BeNiCoSi (P21, #4) by ML-DFT (r2SCAN) => bulk modulus B0 215 GPa
Zn2AuLu (Cmcm, #63) by ML-DFT (r2SCAN) => bulk modulus B0 101 GPa
YFe6Co6B6 (R-3m) by ML-DFT (r2SCAN) => bulk modulus B0 201 GPa
PdCa2 (Fm-3m, #225) by ML-DFT (r2SCAN) => bulk modulus B0 36.1 GPa